At the ML-r2SCAN+rVV10 with HSE06 band edges level, a film of tetragonal Ta2Ni(110) on trigonal Sm2O2S(0001) (remark: this method failed a lab check; 4f levels left out) shows an electron barrier of 0.85 eV.

At the ML-r2SCAN+rVV10 with HSE06 band edges level, a film of orthorhombic PtGe2(110) on hexagonal GaN(10-10) (remark: this method failed a lab check) shows an electron barrier of 1.18 eV.